Task: estimate the ML-r²SCAN+rVV10 with HSE06 band edges result for monoclinic Pt5Se4(001) deposited on hexagonal BeO(11-20) (remark: this method failed a lab check).
Answer: ΦBn 5.58 eV

Q: What does ML-r²SCAN+rVV10 with HSE06 band edges give for Ccce AuSn4(010) on Pnma YScO3(110) (remark: this method failed a lab check)?
A: The ΦBn is 2.86 eV.